- junction between Ge and Mg0.125Zn0.875Se on a (110) In0.6875Al0.3125P substrate: ML-HSE06 + spin-orbit coupling (remark: this method failed a lab check) VBO (Ge relative to Zn0.875Mg0.125Se) 1.69 eV
- (02-21)-oriented P8Cu3Ag5 surface (No. 166): ML-r2SCAN+rVV10 E_surf 0.86 J m-2
- amorphous Co47Y40P13 oxide: ML-DFT-r2SCAN (remark: a learned potential made the glass) static dielectric constant 14.5
- Ag3Ni2Sc3 (No. 189): ML-DFT-r2SCAN plasma frequency 3.85 eV
- HfZr3Cu2S8 (No. 53), neutral hafnium vacancy defect (Vac_Hf), under hafnium-rich conditions: ML-DFT-r2SCAN formation enthalpy 3.81 eV
- LiCdBO3 (lithium cadmium borate) (No. 2), (100) facet: ML-DFT-r2SCAN IP 6.22 eV
- orthorhombic PtSi (100) contact on InSe (0001) [P63/mmc]: ML-r2SCAN+rVV10 with HSE06 band edges (remark: this method failed a lab check) Schottky barrier height for electrons 0.01 eV
- Zn3CuO7Te (No. 8): ML-DFT-r2SCAN (remark: without LO-TO splitting) highest phonon wavenumber at q = 0 (without LO–TO splitting) 756 cm^-1